# A fitted model's guesses for known or invented materials

Formula, Theory, Remark, Static dielectric constant
amorphous Ti48La24W15Zr13 oxide, ML-r2SCAN, a learned potential made the glass, 24
amorphous Si83La9Al8 oxynitride with 43% N, ML-r2SCAN, a learned potential made the glass, 8
amorphous La0.43Nb0.29Ti0.28O1.93, ML-r2SCAN, a learned potential made the glass, 24
amorphous tantalum aluminum oxynitride (Ta0.71Al0.29O0.419N1.194), ML-r2SCAN, a learned potential made the glass, 21